Machine-learning estimates, not calculations

Task: estimate the ML-estimated r2SCAN result for interstitial cobalt (Co_i) diffusion in β-gallium oxide (doubly positive).
Answer: migration barrier 0.33 eV

Q: What does surrogate r2SCAN give for Co migration by the interstitial mechanism in GeO2 (P3121) (α-quartz, charge 0)?
A: The migration barrier is 0.35 eV.

Task: estimate the surrogate r2SCAN result for v_Al-mediated C_Al diffusion in corundum alumina (doubly negative).
Answer: migration barrier 2.54 eV

Q: What does estimated r2SCAN give for interstitial arsenic (As_i) diffusion in wurtzite beryllium oxide (singly positive)?
A: The migration barrier is 1.24 eV.

Q: What does surrogate r2SCAN give for vanadium migration by the interstitial mechanism in GaAs (F-43m) (zinc-blende, charge 0)?
A: The migration barrier is 1.11 eV.

Q: What does ML-r2SCAN give for v_Zr-mediated Ga_Zr diffusion in rock-salt zirconium nitride?
A: The migration barrier is 3.73 eV.

Task: estimate the estimated r2SCAN result for interstitial bromine (Br_i) diffusion in zinc-blende boron arsenide (singly positive).
Answer: migration barrier 1.78 eV

Q: What does ML-estimated r2SCAN give for interstitial nickel (Ni_i) diffusion in tetragonal zirconia (net charge 0)?
A: The migration barrier is 1.27 eV.

Q: What does estimated r2SCAN give for interstitial tin (Sn_i) diffusion in zinc-blende gallium phosphide (net charge +4)?
A: The migration barrier is 1.97 eV.

Q: What does estimated HSE06 give for v_Zn-mediated Hf_Zn diffusion in zinc-blende ZnSe (doubly negative)?
A: The migration barrier is 1.73 eV.

Task: estimate the ML-predicted r2SCAN result for v_Au-mediated Cu_Au diffusion in fcc gold.
Answer: migration barrier 0.66 eV

Task: estimate the surrogate r2SCAN result for interstitial beryllium (Be_i) diffusion in β-silicon nitride (net charge 0).
Answer: migration barrier 0.6 eV

Task: estimate the estimated r2SCAN result for Mo migration by the vacancy mechanism in SiC (F-43m) (3C, on Si's site, paired with a vacancy of Si, charge +2).
Answer: migration barrier 5.59 eV

Q: What does ML-predicted HSE06 give for interstitial tantalum (Ta_i) diffusion in diamond-cubic germanium (net charge 0)?
A: The migration barrier is 1.89 eV.

Q: What does ML-r2SCAN give for interstitial palladium (Pd_i) diffusion in polar orthorhombic hafnium oxide (net charge 0)?
A: The migration barrier is 1.21 eV.

Q: What does estimated r2SCAN give for interstitial boron (B_i) diffusion in ordered zinc-blende In0.5Ga0.5As (singly negative)?
A: The migration barrier is 0.97 eV.

Task: estimate the ML-r2SCAN result for interstitial antimony (Sb_i) diffusion in garnet YAG (singly positive).
Answer: migration barrier 0.76 eV

Q: What does ML-r2SCAN give for Se migration by the interstitial mechanism in YF3 (Pnma) (orthorhombic, charge -2)?
A: The migration barrier is 1.09 eV.

Q: What does surrogate r2SCAN give for Al migration by the vacancy mechanism in Ru (P63/mmc) (hcp, on Ru's site, paired with a vacancy of Ru)?
A: The migration barrier is 2.13 eV.

Q: What does estimated HSE06 give for interstitial iron (Fe_i) diffusion in rhombohedral lithium tantalate (net charge 0)?
A: The migration barrier is 0.87 eV.

Q: What does ML-predicted r2SCAN give for Bi migration by the interstitial mechanism in ZnS (F-43m) (zinc-blende, charge +1)?
A: The migration barrier is 0.84 eV.

Q: What does surrogate r2SCAN give for interstitial boron (B_i) diffusion in diamond-cubic carbon (triply positive)?
A: The migration barrier is 1.21 eV.

Q: What does ML-HSE06 give for Y migration by the vacancy mechanism in TiO2 (I41/amd) (anatase, on Ti's site, paired with a vacancy of Ti, charge -5)?
A: The migration barrier is 2.3 eV.

Task: estimate the estimated r2SCAN result for Mn migration by the interstitial mechanism in GaN (P63mc) (wurtzite, charge +3).
Answer: migration barrier 1.33 eV

Q: What does estimated r2SCAN give for v_Te-mediated C_Te diffusion in zinc-blende ZnTe (doubly negative)?
A: The migration barrier is 2.19 eV.

Task: estimate the ML-HSE06 result for Sr migration by the vacancy mechanism in CdTe (F-43m) (zinc-blende, on Cd's site, paired with a vacancy of Cd, charge -2).
Answer: migration barrier 1.47 eV

Q: What does ML-predicted r2SCAN give for v_Co-mediated Y_Co diffusion in hcp cobalt?
A: The migration barrier is 1.26 eV.

Q: What does estimated r2SCAN give for C migration by the vacancy mechanism in MgO (Fm-3m) (rock-salt, on O's site, paired with a vacancy of O, charge +2)?
A: The migration barrier is 2.5 eV.

Q: What does ML-predicted r2SCAN give for B migration by the interstitial mechanism in SiGe (F-43m) (ordered zinc-blende, charge 0)?
A: The migration barrier is 0.75 eV.

Q: What does ML-predicted r2SCAN give for v_Ta-mediated Pd_Ta diffusion in rock-salt tantalum carbide?
A: The migration barrier is 4.16 eV.

Q: What does ML-r2SCAN give for interstitial sulfur (S_i) diffusion in rhombohedral lanthanum aluminate (doubly positive)?
A: The migration barrier is 1.64 eV.

Task: estimate the ML-r2SCAN result for Hf migration by the interstitial mechanism in AlN (P63mc) (wurtzite, charge +1).
Answer: migration barrier 1.77 eV